Estimates, from a fitted model

ML-estimated bandgap [eV]:
Ce0.94Pr0.06TmSe3 = 1.16
CaZnGe1.96Si0.04O6 = 4.75
cubic CsBaBr3 (Pm-3m) = 6.48
Cd2NbSbO7 = 3.48
Bi4GaSbS9 = 1.29
Cs2HgGe3S8 = 2.92
Sb2Te0.75Se2.25 = 0.51
NaGa3Bi4As2Se8 = 1.16
Na0.1K0.9AsSe2 = 1.89
WC10S2Cl6O11 = 2.65
Ba4Mn3ClF13 = 5.88
SnS0.47Se1.53 = 1.37
Li4Cu4Cl10O (C2/c) = 2.37
Pb2TiS2O6 = 2.88
Mn2Ag10Sb4Se13 = 1.16
Mg0.3Cu0.7V2O6 = 1.66
CaCeO3 = 3.85
Sn0.2492Ge0.7478Se = 0.99
RbBa0.8Pb0.2F3 = 6.57
Li1.86ZnCu0.14SnS4 = 2.36
KInSnTe4 (P21/c) = 1.18
YbGeO3 = 3.25
Ba2SbAsS5 = 1.95
Li4Al4Si19 = 0.79
Al0.17In0.83N = 1.53
Y(InS2)3 = 1.27
Cs6Li3LaTb3Cl21 = 7.17
In0.75Sm0.25Cl3 = 4.65
K3SmAs1.8P0.2S8 = 2.29
Rb2Hg3(B4O7)4 = 3.73
cubic Cd2InAgSe4 (F-43m) = 1.13
Pd0.8Co0.2O2 = 0.80